compound	space group	system	theory	remark	(0/+) charge transition level above the VBM [eV]
Ca$_3$ScAlSb$_4$	Cc	antimony-on-aluminum antisite defect	ML-hybrid DFT (HSE06)	further charges may be stable	0.3
RbBa$_6$FeHgSb$_4$	F$\bar{4}$3m	native mercury interstitial	ML-hybrid DFT (HSE06)	further charges may be stable	0.8
Cu$_3$ZnO$_4$	C222	native oxygen interstitial	ML-r2SCAN with HSE06 band edges	further charges may be stable	0.6
GeAsSe	Pnna	phosphorus replacing selenium	ML-hybrid DFT (HSE06)	further charges may be stable	0.7